Rough figures, taken from calculations and perturbed at random

Crystal; Symmetry; System; Method; Remark; Result
HfO2; Pca2_1; F_O–Mg_Hf; approximate HSE06 hybrid DFT; -; complex binding energy (energy cost of separating the pair) for (F_O–Mg_Hf)′′′ formed from F_O′ + Mg_Hf′′ 0.38 eV
HfZrO4; Pc; C_O–C_O, ordered arrangement of the alloy atoms; approximate HSE06 hybrid DFT; "the host may rearrange around C_O–C_O(+8); C_O–C_O(+8) may not be converged; the host may rearrange around C_O(+4); a level of C_O–C_O may be missing"; complex binding energy (energy cost of separating the pair) for (C_O–C_O)•••••••• formed from C_O•••• + C_O•••• -0.54 eV